The following values are all machine-learning estimates of the named functional's results, rather than calculations or measurements. Some random noise has been added.

The surrogate HSE06 number for the neutral-state binding energy of the first-neighbour pair formed by a single Mn adatom and one O atom adsorbed on the sheet in monolayer MoTe2 is about 1.0 eV.
What does surrogate HSE06 give for the binding energy of the first-neighbour pair formed by substitutional O on the Se site and a single O atom replacing Se in bulk 2H-WSe2 (remark: all defects neutral)? -0.3 eV.
Based on surrogate HSE06, the defect-pair binding energy (all species neutral, positive for attraction) for Y on the Ge sublattice adjacent to Ni at an interstitial site in SiGe, ordered as zinc blende (the real alloy is random) is estimated at 2.3 eV.
The surrogate HSE06 functional places the incremental binding energy (separate cluster and interstitial minus the combined complex, all neutral) for one Pd atom in an interstitial position attached to a monovacancy with four Sb substituted in its first shell in Si (Fd-3m) at 1.4 eV.
Turning to the nearest-neighbour pair of the Mn_Ge substitutional defect and the Fe_i defect in SiGe, the surrogate HSE06 pair binding strength (energy by which the neutral pair lies below its separate neutral constituents) amounts to about 1.6 eV.
Based on surrogate r2SCAN+rVV10, the relaxed separation work (lower of the values for leaving the impurity on the film or on the substrate) for Ir(111) on wolframite-type MgWO4(010) with N at 2.2 atoms per nm² between them (remark: this method failed a lab check: a work of adhesion's change between two substrates) is estimated at 0.58 J/m².
Question: For an interstitial Pd atom immediately neighbouring Ni occupying one Ge site in SiGe, what is the neutral-state binding energy in surrogate HSE06? Answer: 1.5 eV.
Here the defect-pair binding energy (all species neutral, positive for attraction) for the 1NN complex of one Nb atom in place of a host Zr atom with one Ti atom in an interstitial position in zircon, ZrSiO4 is given by surrogate HSE06 as about 1.4 eV.
Note that the surrogate r2SCAN energy of segregation (dopant at the optimal interface site minus dopant in the semiconductor) for the Ga_Si substitutional defect in the interfacial region of ScB12 (relaxed from COD 1511397)/Si(001) (remark: an idealized interface) is about -1.2 eV.
The entry for Ag(111) on TaN-ended Ta2N(-12-11) (ε-Fe2N structure) with Cl impurities at 1.3e15 cm⁻² where the two meet (remark: this method has passed no lab check, and failed one on pairs that react) records the surrogate r2SCAN+rVV10 relaxed separation energy per unit area as about 0.7 J/m2.
Entry for substitutional P on the Si site at the junction of Ca5Ge3 and Si(110) (remark: an idealized interface): surrogate r2SCAN segregation energy per atom (most stable interface position minus a position inside the semiconductor) = -1.0 eV.
The surrogate r2SCAN prediction for the minimum segregation energy (interface minus semiconductor interior, at the most favourable site) of one Nb atom in an interstitial position sitting between the NbGe2 film and the Si(111) surface (remark: an idealized interface) is about -2.91 eV.
Going by surrogate r2SCAN, the segregation energy per dopant atom for interstitial F in the interfacial region of Gd5Si3 (relaxed from COD 1533596)/Ge(111) (remark: an idealized interface) should be -3.4 eV.
